{"compound": "(130) ZrRe4Po2 surface", "space_group": "Cmmm", "method": "ML-RPBE", "OH adsorption energy using the revised PBE functional of Hammer, Hansen and Nørskov [eV]": -0.53}
{"compound": "Fe3Ti4", "space_group": "C2/m", "system": "(001) surface", "method": "ML-RPBE", "DFT (RPBE) adsorption energy for O* [eV]": -2.47}